Learned estimates of DFT results for known or invented materials

At the ML model of a dielectric-dependent hybrid + SOC level, β-Sc$_{1.25}$Ga$_{0.75}$O$_{3}$/β-AlIn$_{0.25}$Ga$_{0.75}$O$_{3}$ on β-AlIn$_{0.25}$Ga$_{0.75}$O$_{3}$($\bar{2}$01) (remark: this method failed a lab check) shows a conduction band offset of the second layer with respect to the first layer of -0.6 eV.

At the ML model of a dielectric-dependent hybrid + SOC level, Ba0.5Pb0.5Hf0.75Ti0.25O3/KTaO3 on Sr0.5Pb0.5HfO3(001) (remark: this method failed a lab check) shows a conduction band offset of the second layer with respect to the first layer of -0.7 eV.

According to an ML model of a dielectric-dependent hybrid + SOC, β-Al1.25In0.5Ga0.25O3/β-Al0.75Ga1.25O3 on β-Al0.5Ga1.5O3(001) (remark: this method failed a lab check) has a conduction band offset of the second layer with respect to the first layer of 0.2 eV.

At the ML model of a dielectric-dependent hybrid + SOC level, CaTiO$_{3}$/SrZr$_{0.5}$Hf$_{0.5}$O$_{3}$ on PrScO$_{3}$(001) (remark: this method failed a lab check) shows a conduction band offset of the second layer with respect to the first layer of 1.8 eV.

According to an ML model of a dielectric-dependent hybrid + SOC, KNbO$_{3}$/BaSnO$_{3}$ on KNb$_{0.5}$Sb$_{0.5}$O$_{3}$(001) (remark: this method failed a lab check) has a conduction band offset of the second layer with respect to the first layer of 0.2 eV.

At the ML model of a dielectric-dependent hybrid + SOC level, Ba$_{0.5}$Pb$_{0.5}$HfO$_{3}$/SrSnO$_{3}$ on LaScO$_{3}$(001) (remark: this method failed a lab check) shows a conduction band offset of the second layer with respect to the first layer of -1.0 eV.

At the ML model of a dielectric-dependent hybrid + SOC level, Sr0.5Pb0.5Zr0.25Ge0.75O3/NaTaO3 on K0.5Ag0.5TaO3(001) (remark: this method failed a lab check) shows a conduction band offset of the second layer with respect to the first layer of -0.3 eV.

According to an ML model of a dielectric-dependent hybrid + SOC, PbZr$_{0.75}$Sn$_{0.25}$O$_{3}$/Ba$_{0.5}$Pb$_{0.5}$Sn$_{0.25}$Ti$_{0.75}$O$_{3}$ on KTaO$_{3}$(001) (remark: this method failed a lab check) has a conduction band offset of the second layer with respect to the first layer of -0.5 eV.